Estimates, from a fitted model

// As$_{0.4}$P$_{0.6}$IO: ML-estimated fundamental gap is 2.8 eV

Does anyone have the ML-estimated elastic constant C44 of Tl3AsO3 handy?
It's 13.6 GPa.

// Ti0.1Te0.9O: ML-estimated band gap is 2.00 electron-volts

Meanwhile, the ML-estimated cell parameter c of YCo$_{4}$Al$_{8}$ [#139] is 13.97 Å.